compound & space group & functional & shear modulus [GPa] \\
\hline
Sc3I8 & R-3m & ML-r²SCAN+rVV10 & 10.4 \\
cubic Ru$_{7}$Fe$_{9}$ & #221 & ML-DFT (r2SCAN) & 116 \\
tetragonal Rh$_{6}$Zn$_{4}$Nb$_{10}$Li$_{5}$ & #123 & ML-DFT (r2SCAN) & 45.1 \\
MgAgV4O10 & Amm2 & ML-r²SCAN+U & 28.5 \\